Formula; Symmetry; Method; Total magnetic moment per atom [μB per atom]
Ca2HfAlB8; P2/m; ML-r2SCAN; 0.000
CaCo2Al2Ge2; #164; ML-PBEsol; 0.000